Surrogate-model predictions

Q: What does estimated r2SCAN give for Ba on interstitial sites carrying total charge +2 in monoclinic HfO2?
A: The migration barrier is 2.43 eV.

Q: What does estimated HSE06 give for Mo substituting for Si next to a Ti atom occupying a Si site in 4H-SiC [P63mc] (remark: shallow levels aren't counted)?
A: The transition level above valence band (+1/0) is 1.54 eV.